Surrogate-model predictions

bixbyite In2O3 in Ia-3, S on O's site next to interstitial Cu
functional: surrogate HSE06
remark: shallow levels aren't counted
(+3/+2) level relative to the valence band maximum: 0.96 eV